Estimates, from a fitted model

# ML-estimated melting point [K]; ML-estimated Debye temperature θ_D [K]; ML-estimated volume per atom [Å³ per atom]; ML-estimated bulk modulus [gigapascals]; ML-estimated formation enthalpy [eV/atom]
CdHN: 814 290 12.44 58 0.05
ScIH₂: 1107 293 16.19 41.5 -0.8
Pt₃Ti₄: 1863 305 15.85 203 -0.8
Br₃F₁₃: 221 178 15.65 9.9 -1.0
Pb₀.₉₈₆In₀.₀₀₇₆Mg₀.₇₄₇₅Bi₀.₂₅₉ (F4̄3m, cubic): 634 131 28.0 38.7 -0.12
Ga₂GeO₅ (Pnnm, orthorhombic): 1694 528 12.11 128 -2.2
La₃Cs₉Ge₂Br₂₂: 893 126 39.5 14.0 -1.9
WLi₂Se₄: 779 149 26.1 12.5 -0.77
Y₂SeO₂: 2341 415 17.14 114 -3.6
SnZr: 1942 294 22.4 105 -0.69
TlCl3: 437 123 28.7 12.9 -0.8
Tb₂ZnS₄: 1721 276 23.7 69 -2.0
PdCr: 1858 376 14.20 159 -0.08
Zn3Cd3Ge3As8: 1012 256 23.1 65 -0.17
Tl₃Pr₅: 1373 153 30.7 47.4 -0.47
EuTbO₃: 2458 384 14.36 147 -3.7